Compound, Symmetry, Case, Method, Remark, Result
In0.1875Ga0.8125Sb/MgS0.25Te0.75 on GaSb(001), -, -, ML-HSE06 + spin-orbit coupling, this method failed a lab check, VBO (In0.1875Ga0.8125Sb − MgS0.25Te0.75) 1.53 eV
Ti2Ga3 on AlGaN2(10-10), -, -, ML-r2SCAN with HSE06 band edges, this method failed a lab check, electron injection barrier 1.48 eV
calcium titanium sulfide (CaTiS3), "Pnma, orthorhombic", "S interstitial, defect formation energy minimized over growth conditions", ML-r2SCAN with HSE06 band edges, further charges may be stable, formation energy with the Fermi level at midgap 1.35 eV
C4H4N8, "P21/c, monoclinic", -, ML-r2SCAN+rVV10, -, estimated band gap E_g 2.85 eV
Cr(110) bonded to Pd-ended delafossite-structured PdCoO2(0001), -, -, ML-r2SCAN+rVV10, this method failed a lab check, separation work 5.32 J m-2
trigonal Ti6O(0001)/hexagonal TaB2(10-12) interface, -, -, ML-r2SCAN+rVV10, this method failed a lab check, ideal work of separation (W_sep) 5.30 J m-2
GaInNiYb, "Pnma, orthorhombic", -, ML-DFT (PBEsol), -, elastic shear modulus 39.1 GPa
amorphous Ge0.57Te0.43, -, -, an ML model of a learned potential, -, dens. 5.29 g cm⁻³
Au3Ru9Ta4, "P2, monoclinic", -, ML-hybrid DFT (HSE06), -, estimated band gap E_g 0.00 eV
Hf2Pd3Ge4, Cmce, (010) surface, ML-DFT (r2SCAN), -, E_vac − E_F 4.55 eV
GaSbSi, "R-3m, rhombohedral", -, ML-r2SCAN+rVV10, -, elastic shear modulus 37.7 GPa
LiLaW2N4, Pnnm, (100) surface, ML-DFT (r2SCAN), -, surface energy 1.65 J m-2